{"formula": "glassy (ZrO₂)₀.₅₁(BaO)₀.₂₇(SiO₂)₀.₂₂", "xc": "ML-r2SCAN+rVV10", "remark": "a learned potential made the glass", "density [g/cm³]": 4.76}
{"formula": "glassy Sn₈Ge₂₁Se₇₁ (at.%)", "xc": "ML-r2SCAN+rVV10", "remark": "a learned potential made the glass", "density [g/cm³]": 4.34}
{"formula": "melt-quenched amorphous Co₄₂Ni₂₈B₁₅P₁₅ (at.%)", "xc": "ML-r2SCAN meta-GGA", "remark": "a learned potential made the glass", "density [g/cm³]": 7.85}
{"formula": "amorphous Hf63Si37 oxynitride with 50% N", "xc": "ML-r2SCAN+rVV10", "remark": "a learned potential made the glass", "density [g/cm³]": 7.59}
{"formula": "glassy Si₀.₇₅Y₀.₂₅O₁.₇₃₈N₀.₀₉₁", "xc": "ML-r2SCAN+rVV10", "remark": "a learned potential made the glass", "density [g/cm³]": 3.11}
{"formula": "glassy Si₀.₅₃Zn₀.₄₇O₀.₇₃₃N₀.₅₃₁", "xc": "ML-r2SCAN+rVV10", "remark": "a learned potential made the glass", "density [g/cm³]": 3.76}
{"formula": "glassy (SnO₂)₀.₆₄(TiO₂)₀.₂(GeO₂)₀.₁₆", "xc": "ML-r2SCAN+rVV10", "remark": "a learned potential made the glass", "density [g/cm³]": 5.76}
{"formula": "amorphous Nb34Al23La22Bi21 oxide", "xc": "ML-r2SCAN+rVV10", "remark": "a learned potential made the glass", "density [g/cm³]": 5.75}
{"formula": "glassy (HfO₂)₀.₉₁₃(Nb₂O₅)₀.₀₄₉(Al₂O₃)₀.₀₃₈", "xc": "ML-r2SCAN+rVV10", "remark": "a learned potential made the glass", "density [g/cm³]": 8.72}
{"formula": "glassy (SiO₂)₀.₄₅₆(Al₂O₃)₀.₁₇₁(SrO)₀.₂₇₈(La₂O₃)₀.₀₉₅", "xc": "ML-r2SCAN+rVV10", "remark": "a learned potential made the glass", "density [g/cm³]": 3.75}
{"formula": "amorphous Si53Ta39Hf8 oxide", "xc": "ML-r2SCAN+rVV10", "remark": "a learned potential made the glass", "density [g/cm³]": 4.80}
{"formula": "glassy Sb₃₂Te₅₉Se₉ (at.%)", "xc": "ML-r2SCAN+rVV10", "remark": "a learned potential made the glass", "density [g/cm³]": 5.80}